ML estimates for real and hypothetical materials.

CH6ClN2NaO2 (space group Pmn2_1) by ML-r2SCAN -> electronic permittivity by r2SCAN 2.28